Estimated by a model fitted to DFT

[ML-estimated HSE06] α-Al2O3, tungsten–germanium complex (WAl–GeAl): association energy (n-type limit, E_F = E_c, energy cost of separating the pair) = -0.44 eV
[surrogate HSE06] HfO2 (Pca21), B on Hf's site next to La on Hf's site: association energy (B_Hf (q = 0) + La_Hf (q = 0) -> (B_Hf-La_Hf) (q = 0), energy cost of separating the pair) = 1.65 eV
[ML-HSE06] wurtzite AlN (P63mc), Sb on Al's site next to Si on N's site: association energy (neutral defects, energy cost of separating the pair) = 2.96 eV
[surrogate HSE06] alpha-quartz SiO2, fluorine–phosphorus complex (F_i–P_O): association energy (neutral defects, energy cost of separating the pair) = 3.97 eV
[estimated HSE06] 4H-SiC (P6_3mc), titanium–fluorine complex (TiSi–FSi): association energy (F_Si (q = +2) + Ti_Si (q = 0) -> (F_Si-Ti_Si) (q = +2), energy cost of separating the pair) = 0.54 eV
[ML-HSE06] ZnGaInO4 (P2/m), tungsten–sodium complex (WIn–NaZn), alloy with ordered site occupancy: association energy (neutral defects, energy cost of separating the pair) = 2.99 eV
[ML-predicted HSE06] monoclinic ZrO2, gallium–iron complex (GaZr–FeZr): association energy (neutral defects, energy cost of separating the pair) = 0.61 eV